Machine-learning estimates, not calculations

When SrCN2(01-12) (R-3m) with a MgSe(100) (Fm-3m) overlayer is calculated with ML-predicted r²SCAN+rVV10, the work of separation (WoS) is 0.8 J m-2.
When CaMg2N2(0001) (P-3m1) with a Pd3S(001) (Cmcm) overlayer is calculated with ML-predicted r²SCAN+rVV10 (remark: this method failed a lab check: work of separation), the work of separation (WoS) is 1.62 J m-2.
When Fm-3m Co2MnSi(110) on P6/mmm YSi2(10-10) is calculated with ML-predicted r²SCAN+rVV10, the work of separation (WoS) is 3 J m-2.
We ran ML-predicted r²SCAN+rVV10 on NaRhO2(10-14) (R-3m) with a TiSi2(010) (Cmcm) overlayer (remark: this method failed a lab check: work of separation) and found that its work of separation (WoS) is 2.88 J m-2.
When TaAs2(20-1) (C2/m) with a ScPt3(100) (Pm-3m) overlayer is calculated with ML-predicted r²SCAN+rVV10, the work of separation (WoS) is 3.01 J m-2.
We ran ML-predicted r²SCAN+rVV10 on Pnma Co2Si(001) on P6/mmm YB2(10-10) and found that its work of separation (WoS) is 4.81 J m-2.
When Li2Se(111) (Fm-3m) with a TiSi2(010) (Cmcm) overlayer is calculated with ML-predicted r²SCAN+rVV10 (remark: this method failed a lab check: work of separation), the work of separation (WoS) is 1.05 J m-2.
We ran ML-predicted r²SCAN+rVV10 on MgI2(01-11) (P-3m1) with a W(111) (Im-3m) overlayer (remark: this method failed a lab check: work of separation) and found that its work of separation (WoS) is 1.18 J m-2.
We ran ML-predicted r²SCAN+rVV10 on Co(0001) on B-ended Mo2B(001) (CuAl2 structure) (remark: this method has passed no lab check, and failed one on pairs that react) and found that its interfacial cleavage energy is 4.53 J m-2.
We ran ML-predicted r²SCAN+rVV10 on BeSe(100) (F-43m) with a NdBO3(100) (Pnma) overlayer and found that its work of separation (WoS) is 1.19 J m-2.
We ran ML-predicted r²SCAN+rVV10 on PrOI(001) (P4/nmm) with a Tm(10-10) (P63/mmc) overlayer (remark: this method failed a lab check: work of separation) and found that its work of separation (WoS) is 0.61 J m-2.
We ran ML-predicted r²SCAN+rVV10 on VTc(110) (Pm-3m) with a Zr5Te6(11-20) (P-3m1) overlayer and found that its work of separation (WoS) is 2.79 J m-2.